# Output of a DFT surrogate for materials that may not exist

B2 ErMg (110) on rock-salt LiI (100) / ML-r²SCAN+rVV10 (remark: this method failed a lab check) / work of separation per unit area 0.5 J/m^2
hexagonal WC (10-10) on monoclinic HfZrO4 (001) [ferroelectric hafnia (100)] / ML-r²SCAN+rVV10 (remark: this method failed a lab check) / work of separation per unit area 1.6 J/m^2
R-3m LaCuO2(01-12) on C2/m NbSb2(20-1) / ML-r²SCAN+rVV10 (remark: this method failed a lab check) / work of separation per unit area 0.7 J/m^2
P21/m NbSe3(10-2) on Pnnm PtGe2(101) / ML-r²SCAN+rVV10 (remark: this method failed a lab check) / work of separation per unit area 0.8 J/m^2
rock-salt ThP (100) on monoclinic HfO2 (11-1) / ML-r²SCAN+rVV10 (remark: this method failed a lab check) / work of separation per unit area 1.2 J/m^2
hexagonal Dy (10-10) on orthorhombic Ir3Si4 (100) / ML-r²SCAN+rVV10 (remark: this method failed a lab check) / work of separation per unit area 3.7 J/m^2
orthorhombic Ag2BaSnS4 (001) on PbO2 (100) (P4_2/mnm), coincidence cell 2 / ML-r²SCAN+rVV10 (remark: this method failed a lab check) / work of separation per unit area 1.0 J/m^2
C15 ScNi2 (100) on fcc Au (100) / ML-r²SCAN+rVV10 (remark: this method failed a lab check) / work of separation per unit area 3.6 J/m^2
C2/m Ni3Sn4(20-1) on P4/nmm BaHI(001) / ML-r²SCAN+rVV10 (remark: this method failed a lab check) / work of separation per unit area 0.4 J/m^2
Fm-3m NaBr(100) on P63/mmc Al5C3N(0001) / ML-r²SCAN+rVV10 (remark: this method failed a lab check) / work of separation per unit area 0.3 J/m^2
tetragonal CsAgO (101) on rhombohedral Sb2TeSe2 (0001) / ML-r²SCAN+rVV10 (remark: this method failed a lab check) / work of separation per unit area 0.2 J/m^2
cubic MgS (100) on rhombohedral InSe (0001) / ML-r²SCAN+rVV10 (remark: this method failed a lab check) / work of separation per unit area 0.3 J/m^2
tetragonal TiSb2 (110) on cubic Lu2O3 (100) / ML-r²SCAN+rVV10 (remark: this method failed a lab check) / work of separation per unit area 1.5 J/m^2
tetragonal VNi3 (001) on hexagonal Ru (0001) / ML-r²SCAN+rVV10 (remark: this method failed a lab check) / work of separation per unit area 5.7 J/m^2
hexagonal Hf (10-11) on tetragonal La2O2Te (103) / ML-r²SCAN+rVV10 (remark: this method failed a lab check) / work of separation per unit area 1.7 J/m^2
hexagonal NbSe2 (0001) on fcc Au (111) / ML-r²SCAN+rVV10 (remark: this method failed a lab check) / work of separation per unit area 1.0 J/m^2
Pm-3m YZn(111) on Cm ScAl3N4(010) [wurtzite (11-20)] / ML-r²SCAN+rVV10 (remark: this method failed a lab check) / work of separation per unit area 2.0 J/m^2
rhombohedral Al4C3 (0001) on orthorhombic PdGe (101), coincidence cell 3 / ML-r²SCAN+rVV10 (remark: this method failed a lab check) / work of separation per unit area 1.4 J/m^2
fcc Pt (100) on hexagonal Hf (0001) / ML-r²SCAN+rVV10 (remark: this method failed a lab check) / work of separation per unit area 6.5 J/m^2
1T'-MoTe2 (001) on orthorhombic Bi2O2S (110), coincidence cell 2 / ML-r²SCAN+rVV10 (remark: this method failed a lab check) / work of separation per unit area 0.3 J/m^2
B2 TbMg (110) on tetragonal FeGa3 (101) / ML-r²SCAN+rVV10 (remark: this method failed a lab check) / work of separation per unit area 2.8 J/m^2
P4/mcc TaTe4(100) on Pbca HfO2(010) / ML-r²SCAN+rVV10 (remark: this method failed a lab check) / work of separation per unit area 0.4 J/m^2
cubic MgAl2O4 (100) on layered antiperovskite Na4OI2 (001) / ML-r²SCAN+rVV10 (remark: this method failed a lab check) / work of separation per unit area 0.7 J/m^2
fcc Cu (111) on cubic LuS (100) / ML-r²SCAN+rVV10 (remark: this method failed a lab check) / work of separation per unit area 1.9 J/m^2
L12 HfIr3 (100) on hexagonal Ti (0001) / ML-r²SCAN+rVV10 (remark: this method failed a lab check) / work of separation per unit area 6.8 J/m^2
hexagonal Al5C3N (0001) on γ-Sr2GeSe4 (100) / ML-r²SCAN+rVV10 (remark: this method failed a lab check) / work of separation per unit area 0.4 J/m^2
rutile CoF2 (101) on orthorhombic GeS (100) / ML-r²SCAN+rVV10 (remark: this method failed a lab check) / work of separation per unit area 0.4 J/m^2
Heusler Co2FeGa (110) on wurtzite-derived Zn2PN3 (100) / ML-r²SCAN+rVV10 (remark: this method failed a lab check) / work of separation per unit area 1.7 J/m^2
CsCl-type SmRh (110) on monoclinic TaON (111), coincidence cell 3 / ML-r²SCAN+rVV10 (remark: this method failed a lab check) / work of separation per unit area 2.2 J/m^2
cubic HfC (100) on tetragonal SnO2 (110), coincidence cell 2 / ML-r²SCAN+rVV10 (remark: this method failed a lab check) / work of separation per unit area 1.4 J/m^2
hexagonal ZnO (10-10) on antifluorite Rh2P (110) / ML-r²SCAN+rVV10 (remark: this method failed a lab check) / work of separation per unit area 1.7 J/m^2
P213 ZrOS(110) on Fddd Ag2SO4(011) / ML-r²SCAN+rVV10 (remark: this method failed a lab check) / work of separation per unit area 1.2 J/m^2